Estimated by a model fitted to DFT

surrogate HSE06 gives the first-neighbour pair formed by Cr at an interstitial site and a vacant Si site in 3C-SiC (remark: shallow levels aren't counted) a transition level above valence band (+1/0) of 1.2 eV.